| Compound | Symmetry | Case | Theory | Result |
|---|---|---|---|---|
| CuMnS2 | P-4m2, #115 | - | ML-r²SCAN | bulk modulus B 74 GPa |
| Zn3Cu3AgPd6 | P63mc | - | ML-r²SCAN | Re(ε) at 633 nm -9 |
| Cu6NbWTe8 | P-4m2 | - | ML-r²SCAN+rVV10 | spin polarisation at the Fermi level 91 % |
| Ba2InRu2F14 | I-4m2, #119 | - | ML-r²SCAN | atomization energy per atom 4.5 eV atom⁻¹ |
| melilite-type Gd2Be2GeO7 | - | - | ML-r²SCAN and HSE06 | effective g_33 along the optimum direction 13 mV m/N |
| KNb3O6(TeO3)2 | Pbcm, #57 | - | ML-r²SCAN | electron effective mass for density of states calculations 3 mₑ |
| MgGaCr4S8 | P-3m1, #164 | - | ML-r²SCAN | CIELAB lightness 60 |
| NaZr2IrTe6 | C2/m, #12 | - | ML-r²SCAN | lowest energy among non-FM spin configurations, referenced to FM -3 meV per magnetic atom |
| V13F13Cl2CuTa3OS | P-1, #2 | - | ML-r²SCAN+rVV10 | atomic volume 14 Å^3/atom |
| Y6P2Pd3S | C2/m | - | ML-r²SCAN+rVV10 | elastic stiffness C66 36 GPa |
| Na3La2(BO3)3 | Amm2, #38 | - | ML-r²SCAN | valence band DOS mass 5 mₑ |
| CaAl2(V2O7)2 | P-1 | at 300 K | ML-r²SCAN+U | thermal-conductivity-weighted median phonon lifetime 3.0 ps |
| Hf5O9S | P-1 | - | ML-r²SCAN shifted to the HSE06 gap | static refractive index n(0) 2.2 |
| La3Zn4Ag3Te4Se6 | P21 | - | ML-r²SCAN+rVV10 and r²SCAN | maximum squared thickness-shear coupling factor 1 % |
| ScCoNiPd | Pmmm, #47 | - | ML-r²SCAN | mean imaginary part of the interband dielectric function from 800 to 2500 nm 23 |
| C7H6CdN4Ge2 | P21/c, #14 | - | ML-HSE | predicted electronic band gap E_g with SOC included 4.7 eV |
| GaCrO3 | R-3, #148 | calculated at 300 K | ML-r²SCAN+U | median free path of the heat carriers 98 nm |
| Ga3SbAsO | P21/m, #11 | - | ML-r²SCAN | position of the lowest plasmon resonance 15 eV |
| InAs/In0.125Al0.875As on InP(110) | - | - | ML-HSE06 with spin–orbit coupling | predicted band gap E_g of In0.125Al0.875As 1.8 eV |
| Ba4AsHf | C2/c, #15 | - | ML-r²SCAN | smallest principal plasma frequency 0.8 eV |
| Hf5Ru6Cr | Immm | - | ML-r²SCAN | imaginary dielectric function ε_2 (interband only) at 1.5 eV 26 |
| Mn3V3CrIn2O18 | P42nm, #102 | - | ML-r²SCAN+U | θ_CW 102 K |
| Ba2Ti3Ta4O18 | P21/c, #14 | - | ML-r²SCAN | splitting of the top two valence bands 0.00 eV |
| Sr4Ca(CN2)4F2 | P21/c, #14 | - | ML-r²SCAN | vibrational free energy F_vib at T = 600 K -36 meV atom⁻¹ |
| Sr5Si9 | R-3m, #166 | - | ML-r²SCAN | ω_max 424 cm^-1 |
| RbC4O2N2H3Se | C2/m, #12 | - | ML-r²SCAN | vibrational free energy F_vib at T = 200 K 149 meV atom⁻¹ |
| Mg6RhCu2 | P-3m1 | - | ML-r²SCAN | spectral width of the indefinite-permittivity range 0.00 eV |
| NiAs2Te2O10 | P-1 | - | ML-r²SCAN+U and HSE06 | ionic dielectric constant 11 |
| Ca5YLi6 | Cmmm | - | ML-r²SCAN | imaginary dielectric function ε_2 (interband only) at 3 eV 2.3 |
| LiScTi5N10 | Cmmm, #65 | - | ML-r²SCAN | ΔE_f with SOC -1.3 eV atom⁻¹ |
| Y3ScAl12Zn16 | P4/mmm, #123 | - | ML-r²SCAN | CIELAB lightness 84 |
| LiAcMo3O8 | P3m1, #156 | - | ML-r²SCAN+U and HSE06 | maximum energy harvesting figure of merit 1.3 GPa |